Surrogate-model predictions

Calculations on zirconium at a hafnium site paired with interstitial chromium in polar orthorhombic HfO2 with surrogate HSE06 (remark: shallow levels aren't counted) yield a E(0/-1) − E_VBM of 4.95 eV.
With estimated HSE06, we obtain for P on Al's site next to Ti on Al's site in α-Al2O3 a pair binding energy (P_Al(-4) + Ti_Al(-1) → P_Al–Ti_Al(-5)) of -0.04 eV.
Calculations on the -4 state of Sr_Al + V_Al complex in AlN (space group P63mc) (wurtzite) with surrogate r2SCAN yield an activation energy for migration of 2.9 eV.
Calculations on the first-neighbour pair formed by the Ba-on-Zr substitution and the Ga_Zr substitutional defect in monoclinic ZrO2 (space group P21/c) with ML-HSE06 yield a charge-neutral pair binding energy of 1.72 eV.
With ML-predicted HSE06, we obtain for a single Bi atom replacing Si and Fe on the Si sublattice on neighbouring sites in 4H-SiC a fixed-charge binding energy (q = +1) of 0.21 eV.
Calculations on one Al atom in place of a host Si atom next to Y on the Si sublattice in α-quartz SiO2 (space group P3221) with ML-predicted HSE06 yield a fixed-charge binding energy for Al_Si(0) + Y_Si(0) → Al_Si–Y_Si(0) of 1.17 eV.